Estimated by a model fitted to DFT

With ML-HSE06, we obtain for an interstitial Cr atom paired with the Sn_Hf substitutional defect at nearest-neighbour distance in monoclinic HfO2 a binding energy (positive if they attract) (between neutral defects) of 0.34 eV.
Calculations on vacancy-mediated lithium diffusion in CoSi2 (Fm-3m) (fluorite-type, on Si's site, paired with a vacancy of Si) with ML-estimated r2SCAN yield a rate-limiting migration barrier of 1.6 eV.
With ML-predicted r2SCAN, we obtain for the N_S-V_S pair carrying total charge -1 in ZnS (F-43m) (zinc-blende) a migration barrier of 2.69 eV.
Calculations on the Al monovacancy with Nb substituting for Al as its nearest neighbour in α-Al2O3 (R-3c) with estimated HSE06 (remark: shallow levels aren't counted) yield a transition level above valence band (+2/+1) of 0.65 eV.
Calculations on vacancy-mediated In_Si (V_Si partner) with charge 0 in 4H-SiC with ML-estimated r2SCAN yield a migration enthalpy of 5.25 eV.
Calculations on Ba at a site normally held by Zr adjacent to one Cl atom in an interstitial position in monoclinic ZrO2 with surrogate HSE06 yield a binding energy (positive if they attract) (Fermi level at mid-gap) of 0.9 eV.
With surrogate r2SCAN, we obtain for Zr_int in the +4 charge state in zinc-blende ZnTe a migration energy of 1.68 eV.
Calculations on vacancy-mediated S_Te (V_Te partner) in charge state +2 in zinc-blende CdTe with ML-r2SCAN yield a migration barrier of 1.15 eV.
With ML-estimated HSE06, we obtain for a V_Zr vacancy next to interstitial K in Hf0.5Zr0.5O2 in hafnia's polar orthorhombic form, with Hf and Zr in alternate (001) planes a binding energy (positive if they attract) (between neutral defects) of 5.82 eV.
With ML-predicted HSE06, we obtain for Al on the In site paired with P at a Zn site in InGaZnO4 (P2/m) (an ordered alloy) a binding energy for all-neutral constituents of 0.11 eV.
With ML-estimated HSE06, we obtain for a nearest-neighbor pair of substitutional Lu on the Ga sublattice and Hf replacing a Ga atom in monoclinic Ga2O3 a binding energy when E_F lies at the conduction band's bottom of 0.07 eV.
With ML-HSE06, we obtain for tantalum migration by the interstitial mechanism in CaF2 (Fm-3m) (fluorite-type, charge +1) a kinetic barrier to long-range diffusion of 1.56 eV.
With surrogate HSE06, we obtain for the nearest-neighbour configuration of the Na interstitial and interstitial H in bixbyite Sc2O3 a binding energy (positive if they attract) (H_i(-1) + Na_i(+1) → H_i–Na_i(0)) of 0.54 eV.
With ML-predicted HSE06, we obtain for Pd(i) carrying total charge 0 in Cu2O (Pn-3m) (cuprite) a kinetic barrier to long-range diffusion of 0.56 eV.
Calculations on a single Cr interstitial as a nearest neighbour of a single P atom replacing B in h-BN (P63/mmc) with ML-estimated HSE06 yield an association energy for P_B(0) + Cr_i(+1) → P_B–Cr_i(+1) of 1.6 eV.
With ML-estimated r2SCAN, we obtain for Zn-site Cu with an adjacent Zn vacancy [-3] in ZnSe (zinc-blende) a migration barrier of 1.4 eV.
With surrogate HSE06, we obtain for a complex of an O atom occupying a S site and Si in place of one W atom in 2H-WS2 (P63/mmc) a binding energy of the complex formed via O_S(0) + Si_W(-2) → O_S–Si_W(-2) of 0.21 eV.
Calculations on migration of interstitial Br in LiTaO3 (R3c) (rhombohedral, charge -1) with ML-estimated HSE06 yield a kinetic barrier to long-range diffusion of 1 eV.
Calculations on ruthenium migration by the interstitial mechanism in YOF (R-3m) (rhombohedral, charge +2) with surrogate r2SCAN yield a migration energy of 2.04 eV.
Calculations on a chlorine interstitial next to an iron interstitial in wurtzite GaN with ML-estimated HSE06 (remark: shallow levels aren't counted) yield a transition level above valence band (+3/+2) of 0.43 eV.
Calculations on phosphorus in place of one gallium atom paired with a phosphorus atom occupying a gallium site in zinc-blende GaAs (F-43m) with ML-estimated HSE06 (remark: shallow levels aren't counted) yield a transition level above valence band (+2/0) of 0.95 eV.
With estimated HSE06, we obtain for a nearest-neighbor pair of an iron atom at an interstitial site and a tin atom occupying a germanium site in germanium a charge-conserving binding energy for Sn_Ge(0) + Fe_i(+1) → Sn_Ge–Fe_i(+1) of 0.04 eV.
Calculations on interstitial Zr atoms, q = +3 in SnO2 (rutile) with ML-estimated HSE06 yield a migration barrier of 1.24 eV.
With estimated DFT-HSE06, we obtain for Ba on the Si site paired with an interstitial vanadium atom in low quartz (SiO$_{2}$) a binding energy (neutral pair from neutral constituents, positive means attraction) of 6.86 eV.